Estimates from a network trained on simulations for known or invented materials.

| compound | symmetry | system | functional | remark | result |
|---|---|---|---|---|---|
| Cmcm CrB(010) on P63/mmc BN(0001) | - | - | ML-r²SCAN+rVV10 with HSE06 band edges | this method failed a lab check | Schottky barrier height for electrons 2.13 eV |
| amorphous Se0.53S0.3C0.17 | - | - | ML-r²SCAN+D3 | a learned potential made the glass | formation energy -0.09 eV per atom |
| R3c BaB2O4(11-20) on Fm-3m Na2Se(111), fit 2 | - | - | ML-r²SCAN+rVV10 with HSE06 band edges | - | VBO (BaB2O4 − Na2Se) -2.42 eV |
| Al0.125Ga0.875As0.5625Sb0.4375/In0.8125Al0.1875As0.375P0.625 heterojunction, strained to GaAs (001) | - | - | ML-HSE06 + SOC | this method failed a lab check | CBO (In0.8125Al0.1875As0.375P0.625 − Al0.125Ga0.875As0.5625Sb0.4375) -0.29 eV |
| VRh on GaP(001) | - | - | ML-r2SCAN | - | interfacial energy 0.19 J/m2 |
| NiAl(110) contact to ML SnSe2 | - | - | ML-r²SCAN+rVV10 | - | rigid work of separation 4.49 J/m2 |
| Sb7S10 | R32 | - | ML-r²SCAN+rVV10 | - | hole effective mass 2.96 m_0 |
| Ba3TiS5 | I4/mcm | P on S's site | ML-DD-RSH-CAM | further charges may be stable | E(+/0) - E_VBM 0.90 eV |
| Tl3ScSb2S6 | C2/m | - | ML-r²SCAN+rVV10 | - | hole effective mass 0.42 m_0 |
| Cu2Se | P4132 | Cu_Se + Se_Cu antisite pair, charge: 0 | ML-r2SCAN | - | energy required to interchange two atoms on nearby lattice sites 2.51 eV |
| CdAl4Sb4Se(010) surface | Pmn21 | - | ML-r²SCAN+rVV10 | - | valence band maximum below the vacuum level 4.90 eV |
| Na8Pu6V2SbS17(01-15) surface | R-3m | - | ML-r2SCAN | - | work function 3.94 eV |
| IrAg3 | Cmmm | - | ML-r2SCAN | - | predicted band gap 0.00 eV |
| a-HfO2 covered by Co3Ir | - | - | ML-r2SCAN | a learned potential made the glass | unrelaxed work of adhesion 2.16 J/m2 |
| CdS/In0.8125Al0.1875As0.125P0.875 heterojunction, strained to Zn0.625Cd0.375Se (001) | - | - | ML-HSE06 + SOC | this method failed a lab check | CBO (In0.8125Al0.1875As0.125P0.875 − CdS) 0.50 eV |
| Nb8CoSi2Sb4 | I-42m | - | ML-r2SCAN | - | plasma frequency 2.13 eV |